Output of a DFT surrogate for materials that may not exist (not first-principles results).

Zn8Hg3Te8S3 (space group Cmc21, No. 36)
functional: ML-r²SCAN+rVV10
mean lattice thermal conductivity with one isotope of each element at 300 K by the Boltzmann equation in r2SCAN: 1.2 W/(m K)